# Output of a DFT surrogate for real and hypothetical materials (not calculations)

[ML-r²SCAN+rVV10] amorphous Ga87Sn7Si6 oxide (remark: a learned potential made the glass): formation energy E_f = -2.04 eV atom⁻¹
[ML-r²SCAN+rVV10] non-crystalline Al-C (27 at.% C, balance Al, 2.380 g/cm3) (remark: a learned potential made the glass): formation energy E_f = 0.16 eV atom⁻¹